Surrogate-model predictions:

monoclinic Pt₂Pd₂Ag₂Fe₂Ta₃Ba₄ (Pm, monoclinic) by ML-r²SCAN → imaginary part of the interband dielectric function at 0.75 eV 30.2
rhombohedral ZnBa (R3̄m, rhombohedral) by ML-r2SCAN+rVV10 → imaginary part of the interband dielectric function at 0.75 eV 43.4
tetragonal Bi₄Co₃La₂ (P4̄m2, tetragonal) by ML-r²SCAN → imaginary part of the interband dielectric function at 0.75 eV 32.6
tetragonal Sn₃GaIr₄Y₂ (P4̄m2, tetragonal) by ML-r²SCAN → imaginary part of the interband dielectric function at 0.75 eV 38.6
tetragonal Al₂AuIrSr (P4/nmm, tetragonal) by ML-r²SCAN → imaginary part of the interband dielectric function at 0.75 eV 53
orthorhombic InZn₃Ca₂SrBa₃ (Cmcm, orthorhombic) by ML-r²SCAN → imaginary part of the interband dielectric function at 0.75 eV 45.3
monoclinic MgLa₂Ge₃ (C2/c, monoclinic) by ML-r²SCAN → imaginary part of the interband dielectric function at 0.75 eV 32.0
tetragonal Mg₂Ca₆Ba (P4/mmm, tetragonal) by ML-r²SCAN → imaginary part of the interband dielectric function at 0.75 eV 32.9
Ca3Y2Co2Si6Ni26 (P4/mbm) by ML-r²SCAN → imaginary part of the interband dielectric function at 0.75 eV 58
tetragonal Al₄CoMg₂Ge₂ (I4/mmm, tetragonal) by ML-r²SCAN → imaginary part of the interband dielectric function at 0.75 eV 12.8
tetragonal MnSiPd₂Ru₄ (P4̄m2, tetragonal) by ML-r²SCAN → imaginary part of the interband dielectric function at 0.75 eV 81
Mg5In5Ga4 (P4/nmm) by ML-r²SCAN → imaginary part of the interband dielectric function at 0.75 eV 106
orthorhombic Au₂AgLa (Pmmn, orthorhombic) by ML-r²SCAN → imaginary part of the interband dielectric function at 0.75 eV 45.0
tetragonal Ru₃TiHf₂ (P4/mmm, tetragonal) by ML-r²SCAN → imaginary part of the interband dielectric function at 0.75 eV 21.0
monoclinic Ga₄CaBa₃ (C2/m, monoclinic) by ML-r²SCAN → imaginary part of the interband dielectric function at 0.75 eV 27.6
rhombohedral Ir₃Mo₃Ni₇Cu₃ (R3̄c, rhombohedral) by ML-r²SCAN → imaginary part of the interband dielectric function at 0.75 eV 84
orthorhombic YCa₃Se₄ (Cmmm, orthorhombic) by ML-r2SCAN+rVV10 → imaginary part of the interband dielectric function at 0.75 eV 0.54
Y3MgAg8 (R3m) by ML-r²SCAN → imaginary part of the interband dielectric function at 0.75 eV 63
tetragonal La₂Zn₉Si₂NiPb (P4/mmm, tetragonal) by ML-r²SCAN → imaginary part of the interband dielectric function at 0.75 eV 42.0
In6ZnGa2 (C2/m) by ML-r²SCAN → imaginary part of the interband dielectric function at 0.75 eV 125
La2AcPo3 (Pm) by ML-r²SCAN → imaginary part of the interband dielectric function at 0.75 eV 13.3
YGaSi2 (Immm) by ML-r²SCAN → imaginary part of the interband dielectric function at 0.75 eV 53
hexagonal La₂SiGe₃ (P6/mmm, hexagonal) by ML-r²SCAN → imaginary part of the interband dielectric function at 0.75 eV 50.8
monoclinic Ti₂S₃ (C2/m, monoclinic) by ML-r²SCAN → imaginary part of the interband dielectric function at 0.75 eV 23.9
AgTe2Se2 (C2/c) by ML-r2SCAN+rVV10 → imaginary part of the interband dielectric function at 0.75 eV 28.3
CaMn3In2 (P6/mmm) by ML-r²SCAN → imaginary part of the interband dielectric function at 0.75 eV 36.3
rhombohedral Pd₄Zr₃ (R3̄, rhombohedral) by ML-r²SCAN → imaginary part of the interband dielectric function at 0.75 eV 59
orthorhombic InZrNi₂ (Pmmn, orthorhombic) by ML-r²SCAN → imaginary part of the interband dielectric function at 0.75 eV 38.6
monoclinic Y₂LaZnS₄ (P2/m, monoclinic) by ML-r²SCAN → imaginary part of the interband dielectric function at 0.75 eV 12.5
orthorhombic ZnMg₄Sr (Pmma, orthorhombic) by ML-r²SCAN → imaginary part of the interband dielectric function at 0.75 eV 42.6
monoclinic Zn₂Mg₃Sr₂ (C2/m, monoclinic) by ML-r²SCAN → imaginary part of the interband dielectric function at 0.75 eV 52
monoclinic Zn₂Ag₄La₃ (C2/m, monoclinic) by ML-r²SCAN → imaginary part of the interband dielectric function at 0.75 eV 62